W in Im-3m, dilute Bi solute
functional: ML-r2SCAN
heat of solution from its element: 4.0 eV

germanium (Ge) in P6<sub>3</sub>/mmc, isolated Te solute atom
functional: ML-r2SCAN
heat of solution from its element: 0.9 eV